Calculated results with some random noise added

| compound | system | functional | binding energy at E_F = mid-gap [eV] |
|---|---|---|---|
| monoclinic HfO2 | vacant O site beside an O vacancy | approximate HSE06 | -1.12 |